None of the values below was calculated or measured; each is a machine-learned estimate of what the named method would yield. Some random noise has been added.

With ML-hybrid DFT (HSE06), the association energy (neutral pair from neutral constituents, positive if bound) for Ba on Sn's site next to Se on O's site in rutile SnO2 (P42/mnm) is about 1.63 eV.
[ML-hybrid DFT (HSE06)] The binding energy (positive if they attract) (between neutral defects) for a nearest-neighbor Fᵢ–Ti_Ga pair in monoclinic gallia is 4.0 eV.
The ML-hybrid DFT (HSE06) data give the binding energy for neutral pair from neutral constituents (positive means attraction) for the Ta_Be-Ni_i complex in bromellite (beryllium monoxide) as about 1.15 eV.
We report the ML-hybrid DFT (HSE06) complex binding energy (isolated defects minus complex) for neutral pair from neutral constituents for a defect pair of an interstitial tantalum atom and an interstitial tungsten atom in zircon-type HfO₄Si as about 1.8 eV.
For a system consisting of the phosphorus-barium pair (P_Ge–Ba_Si) in zinc-blende Si₀.₅Ge₀.₅ (F4̄3m, cubic, modeled as an ordered alloy), the ML-hybrid DFT (HSE06) binding energy (positive if they attract) (between neutral defects) is about 2.03 eV.
System: the W_{Si}-Zn_{i} associate in diamond cubic silicon; functional: ML-hybrid DFT (HSE06); Eb (neutral defects, positive if bound): 1.8 eV.
The ML-hybrid DFT (HSE06) vacancy-dopant cluster binding energy (amount by which the neutral cluster lies below all its isolated neutral parts) for a vacancy decorated with one Mg and two Sn on adjacent substitutional sites in diamond-cubic Ge (Fd-3m) is about 2.8 eV.
